Estimated by a model fitted to DFT

compound & space group & case & functional & remark & result \\
\hline
wurtzite GaN & - & interstitial Li next to an O interstitial & surrogate HSE06 & - & neutral binding energy 1.1 eV \\
wurtzite AlN & - & Ca on Al's site next to Cl on N's site & estimated HSE06 & - & pair binding energy for a Fermi level at the valence band's top 0.18 eV \\
monoclinic ZrO2 & - & Nb atom occupying a Zr site next to interstitial Cl & estimated HSE06 & shallow levels aren't counted & +2/+1 level relative to the VBM 2.17 eV \\
beta-Ga2O3 & C2/m & nearest-neighbor pair of a lanthanum atom occupying a gallium site and barium in place of one gallium atom & surrogate HSE06 & - & pair binding energy at total charge +1 0.51 eV \\
Ge & Fd-3m & Cr on Ge moving with a neighbouring V_Ge in charge state +3, diamond-cubic & ML-r2SCAN & - & migration barrier 1.49 eV \\
α-Al2O3 & - & single Nb atom replacing Al directly beside the Sc-on-Al substitution & surrogate HSE06 & - & association energy for Nb_Al(-1) + Sc_Al(0) → Nb_Al–Sc_Al(-1) 0.64 eV \\
4H-SiC & - & nearest-neighbour pair of substitutional P on the Si site and a single Ti atom replacing C & ML-HSE06 & shallow levels aren't counted & energy of the +2/+1 transition above the valence band top 0.33 eV \\
low quartz (SiO2) & - & Cd_Si-P_O complex & ML-predicted HSE06 & shallow levels aren't counted & transition level above valence band (+4/+3) 0.07 eV \\
bixbyite In2O3 & - & 1NN complex of the Ge-on-In substitution with Ca at a site normally held by In & ML-estimated HSE06 & - & energy released by the reaction Ca_In(-1) + Ge_In(+1) → Ca_In–Ge_In(0) 0.55 eV \\
Sc2O3 & Ia-3 & Fe on interstitial sites carrying total charge +3, bixbyite & ML-estimated HSE06 & - & migration barrier 1.67 eV \\
zinc-blende GaP & F-43m & nearest-neighbour configuration of Ni at an interstitial site and the Y-on-Ga substitution & ML-estimated HSE06 & - & binding energy evaluated at the valence band's top 0.19 eV \\
Si2N2O & Cmc21 & C on N's site next to Ga on Si's site & ML-predicted HSE06 & shallow levels aren't counted & E(-1/-2) − E_VBM 3.79 eV \\
InGaZnO4 & P2/m & Sb atom occupying a Ga site paired with substitutional Y on the Zn sublattice, an ordered alloy & ML-predicted HSE06 & - & complex binding energy, Sb_Ga(+2) + Y_Zn(+1) → Sb_Ga–Y_Zn(+3) -0.56 eV \\
zinc-blende GaAs & - & Na_Ga substitutional defect paired with a single Ti atom replacing Ga at nearest-neighbour distance & ML-HSE06 & shallow levels aren't counted & location of ε(-1/-2) above the valence band edge 1.31 eV \\
GeO2 & P42/mnm & chromium migration by the interstitial mechanism, rutile, charge +3 & ML-predicted HSE06 & - & rate-limiting migration barrier 1.45 eV \\
polar orthorhombic HfO2 & - & Ca in place of one Hf atom next to Zr replacing a Hf atom & ML-predicted HSE06 & - & association energy for Ca_Hf(-2) + Zr_Hf(0) → Ca_Hf–Zr_Hf(-2) 0.04 eV \\